Within ML-r2SCAN+rVV10 with HSE06 band edges, a hexagonal V2AlC(0001) contact on cubic Cu3NbS4(110), coincidence cell 3 (remark: this method failed a lab check) is found to have a ΦBn of 0.8 eV.

Within ML-r2SCAN+rVV10 with HSE06 band edges, a tetragonal MnIr(110) contact on cubic MgS(100) (remark: this method failed a lab check) is found to have a ΦBn of 1.1 eV.

an orthorhombic PtSi(101) contact on rhombohedral MoS2(0001) was studied in ML-r2SCAN+rVV10 with HSE06 band edges (remark: this method failed a lab check), where its ΦBn equals 0.6 eV.

Within ML-r2SCAN+rVV10 with HSE06 band edges, Fm-3m TiN(100) on Pm-3m RbHgF3(100), fit 2 (remark: this method failed a lab check) is found to have a ΦBn of -0.1 eV.

a cubic Nb3Pt(100) contact on rhombohedral NaScO2(10-14) was studied in ML-r2SCAN+rVV10 with HSE06 band edges (remark: this method failed a lab check), where its ΦBn equals 1.7 eV.

Within ML-r2SCAN+rVV10 with HSE06 band edges, Pnma PtSi(101) on I4/mmm Sr2ZnN2(001) (remark: this method failed a lab check) is found to have a ΦBn of 0.8 eV.

Within ML-r2SCAN+rVV10 with HSE06 band edges, a cubic TaC(100) contact on hexagonal MoSe2(0001) (remark: this method failed a lab check) is found to have a ΦBn of 0.3 eV.

an orthorhombic AuSn4(010) contact on cubic SrO(100) was studied in ML-r2SCAN+rVV10 with HSE06 band edges (remark: this method failed a lab check), where its ΦBn equals 2.1 eV.

Within ML-r2SCAN+rVV10 with HSE06 band edges, an orthorhombic Ru5Si3(100) contact on rhombohedral NdAlO3(10-11) (remark: this method failed a lab check; 4f levels left out) is found to have a ΦBn of 2.0 eV.

Within ML-r2SCAN+rVV10 with HSE06 band edges, a fcc Pd(100) contact on AlCuO2(01-12) (R-3m) (remark: this method failed a lab check) is found to have a ΦBn of 1.9 eV.

Within ML-r2SCAN+rVV10 with HSE06 band edges, a hexagonal WN(10-10) contact on tetragonal Ba2ZnN2(001) (remark: this method failed a lab check) is found to have a ΦBn of 1.1 eV.

I4/mmm MoSi2(001) on Pa-3 MgTe2(110) was studied in ML-r2SCAN+rVV10 with HSE06 band edges (remark: this method failed a lab check), where its ΦBn equals 0.9 eV.

Within ML-r2SCAN+rVV10 with HSE06 band edges, an orthorhombic CaAg(010) contact on hexagonal MnTe(0001) (remark: this method failed a lab check) is found to have a ΦBn of 0.5 eV.

Within ML-r2SCAN+rVV10 with HSE06 band edges, Pbam Ru5Si3(010) on Cmc21 HfGeTe4(010) (remark: this method failed a lab check) is found to have a ΦBn of 0.3 eV.

Within ML-r2SCAN+rVV10 with HSE06 band edges, a hexagonal Zr(10-11) contact on benitoite-type BaTiSi3O9(0001) (remark: this method failed a lab check) is found to have a ΦBn of 0.8 eV.

P-6m2 MoP(10-10) on F-43m InP(100) was studied in ML-r2SCAN+rVV10 with HSE06 band edges (remark: this method failed a lab check), where its ΦBn equals 0.5 eV.